Estimates, from a fitted model

For each compound: ML-estimated mean atomic volume [Å³]; ML-estimated characteristic Debye temperature [K]; ML-estimated formation enthalpy [eV per atom]
Ba3P2 | 35, 193, -1.2
FeMoH8C2N2O4 (P21/c, monoclinic) | 9.6, 358, -0.8
LiInSi1.8Ir0.2O6 | 11.1, 543, -2.6
Ba8In4Cu3N5 | 26, 200, -0.56
EuMg6BeZn4Sb8 | 25, 227, -0.43
RbInBAs2HO9 | 13.3, 361, -1.9
Hf5Al13H18ClO38 | 9.0, 607, -2.6
Rb3TaF8 | 17.5, 207, -3.3
Sr0.05Ba0.95Er2ZnO5 | 13.6, 389, -3.3
LaAuOSe | 19.9, 204, -2.1
Ta3Pd | 17.2, 267, -0.19
NdGa2Pd | 19.7, 277, -0.8
NaS0.04IO2.96 | 15.4, 266, -1.0
ZrAsFe (Pnma, orthorhombic) | 15.5, 385, -0.8
CoP2F12 (P-1, triclinic) | 12.7, 281, -2.7
AlBSO6 | 10.8, 609, -2.4
ScAs0.85Sb0.15H4O6 | 10.6, 418, -1.8
Ag6H15Sr6O5N | 13.3, 271, -0.9
K3HPdF8 | 15.2, 260, -2.4
Nd2Te3SO12 | 14.9, 282, -2.1
KYTe2 | 35, 200, -1.6
Tb4Co2B10SeO22 | 9.9, 597, -2.9
Sr2CO4 | 14.5, 359, -2.8
AgLa(PSe3)2 | 25, 185, -0.73
Eu2ZrTe2Se2 | 30, 189, -1.8
Ni0.05Ge0.95 | 20, 327, 0.02
FNa3O4W | 14.6, 324, -2.4
AgHgSeBr | 28, 108, -0.37
HoFe4Cd3O12 | 11.1, 477, -1.8
BiNiB5O10 | 9.2, 645, -2.3
Hf2Ta | 21, 151, -0.05
Pd0.4Ti0.6Pb0.94O2 | 14.5, 259, -2.0